BaCuScSe3 (Pm), (001) surface, from the bulk band edges by ML-r²SCAN -> ionization potential 3.98 eV
KCN (Pmmn), (001) surface, from the bulk band edges by ML-r²SCAN -> ionization potential 6.44 eV
SbTe$_{2}$ (C2/m), (31$\bar{2}$) face, from the bulk band edges by ML-HSE -> ionization potential 4.93 eV
vanadium(IV) fluoride (VF$_{4}$) (I4/mmm), (001) face, from the bulk band edges by ML-HSE -> ionization potential 10.04 eV
Pr$_{2}$Si$_{2}$S$_{7}$ (P$\bar{1}$), (1$\bar{1}$0) face, from the bulk band edges by ML-r2SCAN+rVV10 (remark: 4f levels left out) -> ionization potential 6.29 eV
Zr$_{2}$O$_{2}$F$_{3}$ (C2/c), (001) face, from the bulk band edges by ML-r²SCAN -> ionization potential 3.91 eV
titania (TiO$_{2}$) (Fm$\bar{3}$m), (111) face, from the bulk band edges by ML-r²SCAN -> ionization potential 7.25 eV
HgMnTe$_{3}$O$_{12}$ (P2$_{1}$/c), (001) face, from the bulk band edges by ML-r2SCAN+U -> ionization potential 8.27 eV
VCr2Fe2Se3S3 (P21), (10-1) surface, from the bulk band edges by ML-HSE -> ionization potential 5.97 eV
PdPTe (Pbcn), (100) surface, from the bulk band edges by ML-HSE -> ionization potential 5.35 eV
Zn$_{2}$CdO$_{3}$ (P$\bar{3}$m1), (01$\bar{1}$2) face, from the bulk band edges by ML-r²SCAN -> ionization potential 5.22 eV
NaScCr$_{2}$O$_{8}$·2H$_{2}$O (P$\bar{1}$), (001) face, from the bulk band edges by ML-r²SCAN -> ionization potential 7.82 eV
Ca2Mg3F10 (Fm-3m), (331) surface, from the bulk band edges by ML-HSE -> ionization potential 10.08 eV
Na$_{2}$SnS$_{2}$ (Pbcn), (121) face, from the bulk band edges by ML-r2SCAN+rVV10 -> ionization potential 4.54 eV
SrBi$_{2}$Ga$_{4}$O$_{10}$ (P$\bar{1}$), (01$\bar{1}$) face, from the bulk band edges by ML-r²SCAN -> ionization potential 6.46 eV
Ca$_{27}$Po$_{2}$S$_{25}$ (Immm), (011) face, from the bulk band edges by ML-r²SCAN -> ionization potential 4.23 eV
Sr$_{4}$Sn$_{3}$O$_{10}$ (P$\bar{1}$), (001) face, from the bulk band edges by ML-HSE -> ionization potential 5.51 eV
Bi$_{2}$CdO$_{4}$ (P$\bar{1}$), (01$\bar{2}$) face, from the bulk band edges by ML-HSE -> ionization potential 5.96 eV
ScSbO4 (P2/c), (10-1) surface, from the bulk band edges by ML-r²SCAN -> ionization potential 7.72 eV
aluminium niobate (AlNbO$_{4}$) (C2/m), (010) face, from the bulk band edges by ML-r2SCAN+U -> ionization potential 7.59 eV
Al$_{3}$TaW$_{3}$N$_{8}$ (P6$_{3}$/mmc), (10$\bar{1}$0) face, from the bulk band edges by ML-HSE -> ionization potential 3.86 eV
K3Pr3Ti2Cu4Mo6O30 (C2/c), (010) surface, from the bulk band edges by ML-r²SCAN (remark: 4f levels left out) -> ionization potential 4.74 eV
HfSn$_{3}$O$_{8}$ (P2), (102) face, from the bulk band edges by ML-HSE -> ionization potential 8.72 eV
Rb$_{2}$MoO$_{3}$S (C2/m), (20$\bar{1}$) face, from the bulk band edges by ML-HSE -> ionization potential 5.43 eV
barium titanium oxide (BaTiO$_{3}$) (P2$_{1}$/c), (010) face, from the bulk band edges by ML-HSE -> ionization potential 6.28 eV
zinc selenogallate (ZnGa$_{2}$Se$_{4}$) (I$\bar{4}$), (110) face, from the bulk band edges by ML-r2SCAN+rVV10 -> ionization potential 6.49 eV
Cs$_{2}$TlNiF$_{6}$ (I4/mmm), (110) face, from the bulk band edges by ML-r2SCAN+U -> ionization potential 5.72 eV
ordered Hg$_{0.125}$Zn$_{0.875}$Te (F$\bar{4}$3m), (100) face, from the bulk band edges by ML-r2SCAN+rVV10 -> ionization potential 5.10 eV
LiBiGe$_{3}$Te$_{5}$ (Cm), (10$\bar{1}$) face, from the bulk band edges by ML-r²SCAN -> ionization potential 4.74 eV
CaZnPF (P4/nmm), (100) face, from the bulk band edges by ML-HSE -> ionization potential 4.19 eV
lutetium(III) oxide (Lu$_{2}$O$_{3}$) (P2$_{1}$/c), (11$\bar{1}$) face, from the bulk band edges by ML-HSE -> ionization potential 6.91 eV
Ba$_{2}$Sm$_{2}$MnFe$_{3}$O$_{11}$ (P1), (111) face, from the bulk band edges by ML-r²SCAN (remark: 4f levels left out) -> ionization potential 4.04 eV